Properties predicted by machine learning for real and hypothetical materials (not simulated directly).

Calculations on Y3Pd2Au3 (P-62m) with ML-r²SCAN yield an interband ε2 (3 eV) of 10.3.
Calculations on SrCaSe₂Tm₄ (Amm2) with ML-r²SCAN yield an interband ε2 (3 eV) of 6.00.